Within ML-r2SCAN meta-GGA, Ru6TmS8 (R-3) is found to have an intraband plasma frequency of 1.56 eV. Within ML-r2SCAN meta-GGA, Rh3Pt2Sn5La10 (I4mm) is found to have an intraband plasma frequency of 1.77 eV. Within ML-r2SCAN meta-GGA, Mn5Cd4In20Sn10Hg6 (P2/m) is found to have an intraband plasma frequency of 3.53 eV. Within ML-r2SCAN meta-GGA, Cu2La (C2/m) is found to have an intraband plasma frequency of 3.75 eV. SnIn3Pt2Y2 (Cm) was studied in ML-r2SCAN meta-GGA, where its intraband plasma frequency equals 3.55 eV. Within ML-r2SCAN meta-GGA, Ba6IrAg2Au (P1) is found to have an intraband plasma frequency of 1.64 eV. Within ML-r2SCAN meta-GGA, In2Ni5B4Rh5 (Immm) is found to have an intraband plasma frequency of 3.01 eV. Within ML-r2SCAN meta-GGA, Sn2Pd3Fe (P-6m2) is found to have an intraband plasma frequency of 4.03 eV. CrNb3Hf2 (R-3m) was studied in ML-r2SCAN meta-GGA, where its intraband plasma frequency equals 3.48 eV. Nb2TeSe2 (C2/m) was studied in ML-r²SCAN+rVV10, where its intraband plasma frequency equals 1.65 eV. Within ML-r2SCAN meta-GGA, In3Zn9Sr4Ba2 (P63/m) is found to have an intraband plasma frequency of 2.45 eV. Rh4CoZn2Mn (Fm-3m) was studied in ML-r2SCAN meta-GGA, where its intraband plasma frequency equals 4.83 eV.